| crystal | space group | method | interband ε2 at 1 eV |
|---|---|---|---|
| MgRuPtSn | #44 | ML-r2SCAN | 25 |
| PdPt9Ga2 | #123 | ML-r2SCAN | 54 |
| YHoAg2Sn2 | #11 | ML-r2SCAN | 22 |
| Hf6Zr3AlGa2Pd36 | #160 | ML-r2SCAN | 19 |
| Mg5CrCa4 | #123 | ML-r2SCAN | 24 |
| AlY2Li4Zn | #166 | ML-r2SCAN | 27 |
| LaNiB | P4/nmm | ML-r2SCAN+rVV10 | 30 |
| Ni4Au2Ga | #6 | ML-r2SCAN | 44 |
| Ba4MgRh2Ga | #123 | ML-r2SCAN | 19 |
| YRu4Sb12 | Im-3 | ML-r2SCAN | 8 |
| Nb3Ag3Pt2 | #47 | ML-r2SCAN | 48 |
| ordered Ca3Mg1.5Zn0.5 | #11 | ML-r2SCAN | 27 |
| La3MoCa | #12 | ML-r2SCAN | 42 |
| Y8PtP3Pd4 | #166 | ML-r2SCAN | 18 |
| Zr4In5Al2 | #10 | ML-r2SCAN | 31 |
| Y3Ni2Sn4 | C2/m | ML-r2SCAN | 24 |
| Co2HfIn3 | #65 | ML-r2SCAN | 28 |
| Ti5WPd4 | P4/mmm | ML-r2SCAN | 40 |
| YScGa | #62 | ML-r2SCAN | 29 |
| Zr3Mo2Zn | #65 | ML-r2SCAN | 43 |
| Ta3Ru2Ga4 | #12 | ML-r2SCAN | 34 |
| Ag2MgAsTe4 | #10 | ML-r2SCAN+rVV10 | 13 |
| La5Ga | P4/mmm | ML-r2SCAN | 49 |
| Nb55In3Sn3Mo3 | #123 | ML-r2SCAN | 48 |
| Zr3Pa3Al6Fe10Tc6 | #11 | ML-r2SCAN | 42 |
| In5Si4Bi2 | #12 | ML-r2SCAN | 52 |
| YWFe4 | #115 | ML-r2SCAN | 39 |
| LaPd4B | P6/mmm | ML-r2SCAN | 32 |
| ordered LaAu2Sb0.5As1.5 | #25 | ML-r2SCAN | 23 |
| Sr6Zr4In5Si3Pd24 | #123 | ML-r2SCAN | 31 |
| Fe2Ag5Sb4N | P4/nmm | ML-r2SCAN | 34 |
| PdAuW | Cm | ML-r2SCAN | 38 |